# Predictions of a model fitted to DFT for known or invented materials (not calculations)

Compound & Symmetry & Method & Result \\
\hline
ZnGaBO4 & R3 & ML-r2SCAN & estimated energy band gap 3.7 eV \\
LaUBr5 & P21/m & ML-r2SCAN+U & average electron effective mass 5 m_e \\